Estimates, from a fitted model

# ML-estimated band gap [electron volts]; ML-estimated volume per atom [Å³ per atom]; ML-estimated optical dielectric constant
SnBr0.4Cl1.6: 3.6 27.4 5.0
CuGa0.79In0.21S2 (I-42d): 2.2 19.29 6.5
GdLaS3: 2.1 23.7 7.2
Ca2Ge0.95Si0.05O4: 5.5 14.19 3.01
Sr2NiMoS6 (I4/m): 0.60 20.6 8.9
Sm2Si3Sn2O13: 5.0 12.70 3.21
Sn3W0.75Mo0.25O6 (C2/c): 2.3 16.91 5.5
SrTi0.9Hf0.1N2 (P4/nmm): 1.6 14.61 6.8